Calculated results with some random noise added

At the approximate HSE06 level, the nearest-neighbour pair of a single Si atom replacing Hf and a single Al atom replacing Hf in baddeleyite-type HfO2 (remark: the host may rearrange around Al_Hf–Si_Hf(+1); the host may rearrange around Al_Hf–Si_Hf(+2)) shows a +2/+1 charge-state transition energy above the VBM of 0.28 eV.
At the approximate HSE06 level, La on Hf's site next to Y on Hf's site in HfSiO4 (I41/amd) (remark: a lower state of La_Hf–Y_Hf(+1) may be missing) shows a +1/0 thermodynamic level (from VBM) of -0.09 eV.
According to approximate HSE06, As on Si's site next to interstitial F in alpha-quartz SiO2 (P3221) has a +1/0 ionization level above the VBM of 0.08 eV.
According to approximate HSE06, the Sc_Ga-V_Ga complex in wurtzite GaN (remark: Sc_Ga–v_Ga can rearrange into a lower defect) has a E(+1/0) − E_VBM of 0.68 eV.